formula  space group  functional  remark  result
a-Co0.73P0.27  -  ML-r2SCAN  a learned potential made the glass  mass density (ρ) 7.86 g/cm³
Te3W2Se4 (0 0 1) surface  P212121, #19  ML-r2SCAN  -  surface formation energy 0.06 J m-2